Properties predicted by machine learning (not simulated directly)

We ran ML-r2SCAN+rVV10 on CaFe2BiN [P4/mmm] and found that its bulk modulus is 95 GPa.
When a Mn4Ag5Mg4(100) slab [P-4m2] is calculated with ML-RPBE, the adsorption energy of H by RPBE is -0.16 eV.
We ran ML-DFT (r2SCAN) on Re2K4O9 [P1] and found that its static permittivity is 6.49.
When a neutral vacancy on the Au sublattice (V_Au) in TaAu3Se3 [Pnma] (Au-rich limit) is calculated with ML-DFT (r2SCAN), the defect formation energy is 0.37 eV.
When the orthorhombic GeAsSe(001)/cubic TiW(100) [bcc (100)] interface, coincidence cell 3 is calculated with ML-r2SCAN+rVV10 (remark: this method failed a lab check), the work of separation is 3.15 J/m².
We ran ML-DFT (r2SCAN) on Sr4CuO5 [P2/m] (at 300 K) and found that its isotopically pure lattice thermal conductivity is 5.2 W/(m K).
We ran ML-r2SCAN+rVV10 with HSE06 band edges on the monoclinic NbSb2(001)/monoclinic ZnSiO3(110) interface (remark: this method failed a lab check) and found that its electron barrier is 1.55 eV.
We ran ML-r2SCAN+rVV10 on CaZrSi2Sn2Se8 [R3] and found that its hole mass is 1.18 m_e.
We ran ML-DFT (r2SCAN) on a neutral In vacancy in BaAu4In3 [P4/mmm] (In-rich) and found that its defect formation energy is 0.92 eV.
We ran ML-r2SCAN+rVV10 on In3YLi12I24 [P2_1] and found that its mean electron mass is 1.77 m_e.
When the (0001) surface of YV2B6 [P6/mmm] is calculated with ML-DFT (r2SCAN), the work function is 3.27 eV.
We ran ML-PBE0 on Y6Pb2SrO12 [P-6] and found that its static permittivity is 30.8.
When a Cu2Zr10La12O39(11-23) slab [R-3] is calculated with ML-r2SCAN+rVV10, the surface energy is 1.35 J/m2.
We ran ML-DFT (r2SCAN) on Hg2PoAsPt2 [P6_3/mmc] and found that its energy of formation is -0.10 eV/atom.
When SrAs2O6 [C2/c] is calculated with ML-DFT (r2SCAN), the mean lattice thermal conductivity with one isotope of each element at 300 K by the Boltzmann equation in r2SCAN is 2.79 W/(m K).
We ran ML-DFT (r2SCAN) on FeNa3N2 [Ia-3] and found that its shear modulus is 40.3 GPa.